# Surrogate-model predictions for possibly hypothetical materials (not first-principles results)

When GeLaO6Ta (space group P2/m, monoclinic) is calculated with ML-r2SCAN meta-GGA, the Poisson's ratio ν is 0.319.